Estimates, from a fitted model

Columns: ML-estimated thermal conductivity λ [W/m·K]; ML-estimated formation enthalpy [eV/atom]; ML-estimated shear modulus [gigapascals]; ML-estimated Debye temperature θ_D [K]; ML-estimated linear thermal expansion coefficient [×10⁻⁶ K⁻¹]
Cu<sub>0.8</sub>Rb<sub>1.2</sub>Ag<sub>2</sub>GeS<sub>4</sub> | 0.337 -0.61 15.5 212 16.4
Al2 Co1 | 32.0 -0.40 80 578 12.3
Br3 C6 F5 Te1 | 1.11 -0.52 4.40 147 30.6
Ta<sub>0.2</sub>W<sub>0.8</sub>B | 37.5 -0.48 219 548 6.0
P2 Sr2 Zn1 | 2.09 -1.04 31.0 314 13.5
Cu1 Eu1 O1 Te1 | 2.14 -1.75 24.9 205 15.4
Ag1 Gd1 O8 Te2 | 2.04 -1.65 42.8 330 9.1
Cu1 K4 Mo3 O12 | 1.64 -2.05 17.3 291 20.1
Bi1 Fe3 O10 Sr4 | 2.82 -2.36 49.4 373 10.4
Cs1 Nd1 Se3 Zn1 | 0.85 -1.63 15.2 176 20.7
K<sub>3</sub>Tl<sub>0.3</sub>Sb<sub>1.7</sub>Br<sub>9</sub> | 0.391 -1.23 6.5 137 34.1
Cd6 Ga2 Sb8 Sr3 | 1.04 -0.45 19.0 190 15.4
LaPt2As1.8Ti0.2 (space group I4/mmm) | 8.8 -1.00 43.5 233 14.3
In3 Te6 Zr2 | 0.66 -0.68 16.0 161 17.0
Nd3Ga4.5Co0.5O12 | 2.93 -2.79 59 448 8.6
Mn<sub>0.98</sub>Cd<sub>0.02</sub>Te | 2.18 -0.55 18.5 187 10.0